Predictions of a model fitted to DFT for known or invented materials.

According to ML-DFT (r2SCAN), the (11-22) surface plane of CdAs2O6 in P-31m (from the bulk band edges) has an ionization potential of 8.4 eV.
According to ML-hybrid DFT (HSE06), the (11-1) surface plane of CrFeO4F in C2/c (from the bulk band edges) has an ionization potential of 9.9 eV.
According to ML-r2SCAN+U, the (102) surface plane of Fe3YBa2O8 in P4/mmm (from the bulk band edges) has an ionization potential of 4.5 eV.
According to ML-hybrid DFT (HSE06), the (11-20) surface plane of Mg6Se5S in P31m (from the bulk band edges) has an ionization potential of 6.8 eV.
At the ML-DFT (r2SCAN) level, the (102) surface plane of ZnGeN2 in I-42d (from the bulk band edges) shows an ionization potential of 6.3 eV.
At the ML-DFT (r2SCAN) level, the (112) surface plane of GaIn2Li3Te6 in I-42d (from the bulk band edges) shows an ionization potential of 5.7 eV.
At the ML-r2SCAN+U level, the (012) surface plane of CrIn2ZnO6 in P1 (from the bulk band edges) shows an ionization potential of 6.2 eV.
At the ML-hybrid DFT (HSE06) level, the (01-12) surface plane of CrV3YS12 in R3c (from the bulk band edges) shows an ionization potential of 6.6 eV.
According to ML-hybrid DFT (HSE06), the (101) surface plane of TlKTe in Pnma (from the bulk band edges) has an ionization potential of 3.8 eV.
At the ML-hybrid DFT (HSE06) level, the (1-10) surface plane of C10H11N3OS in P-1 (from the bulk band edges) shows an ionization potential of 5.8 eV.
According to ML-hybrid DFT (HSE06), the (121) surface plane of SrZnCuP2O8 in P-1 (from the bulk band edges) has an ionization potential of 8.2 eV.
According to ML-hybrid DFT (HSE06), the (100) surface plane of Li8As2Te in Im-3 (from the bulk band edges) has an ionization potential of 3.6 eV.
At the ML-hybrid DFT (HSE06) level, the (001) surface plane of V3SrO8 in C2/m (from the bulk band edges) shows an ionization potential of 5.5 eV.
At the ML-hybrid DFT (HSE06) level, the (001) surface plane of RbOH in P2_1/c (from the bulk band edges) shows an ionization potential of 5.0 eV.
According to ML-hybrid DFT (HSE06), the (21-30) surface plane of SnCd2Rb3F9 in P-3m1 (from the bulk band edges) has an ionization potential of 5.6 eV.
According to ML-r2SCAN+rVV10, the (20-3) surface plane of YAsTe3 in C2 (from the bulk band edges) has an ionization potential of 5.4 eV.
At the ML-hybrid DFT (HSE06) level, the (001) surface of ZrTa6Ni2N9F11 in P1 (from the bulk band edges) shows an ionization potential of 7.7 eV.
According to ML-r2SCAN+U, the (110) surface plane of Cu14BaO8 in C2/c (from the bulk band edges) has an ionization potential of 4.5 eV.
According to ML-DFT (r2SCAN), the (02-21) surface of Mg2ScCr3Se8 in R-3m (from the bulk band edges) has an ionization potential of 5.9 eV.
According to ML-DFT (r2SCAN), the (010) surface of KSrBiTeO6 in P-1 (from the bulk band edges) has an ionization potential of 5.3 eV.
According to ML-hybrid DFT (HSE06), the (0001) surface plane of Th3As4 in R-3m (from the bulk band edges) has an ionization potential of 5.2 eV.
At the ML-DFT (r2SCAN) level, the (100) surface plane of SrThP2O8 in P-4n2 (from the bulk band edges) shows an ionization potential of 7.9 eV.
At the ML-DFT (r2SCAN) level, the (010) surface of NaAuS4 in P2/c (from the bulk band edges) shows an ionization potential of 5.4 eV.
At the ML-DFT (r2SCAN) level, the (100) surface plane of V2CuAg2O7 in C2/c (from the bulk band edges) shows an ionization potential of 6.2 eV.